These calculated values have been blurred a little, so none is exact

Crystal & Space group & System & Functional & Result \\
\hline
Si & Fd-3m & He migration by the interstitial mechanism, diamond-cubic, charge 0 & approximate HSE06 & energy barrier for three-dimensional migration 1.06 eV \\
wurtzite GaN & P63mc & C on N's site next to Si on Ga's site & approximate HSE06 & pairing energy for E_F at the CBM (isolated defects minus complex) 0.98 eV \\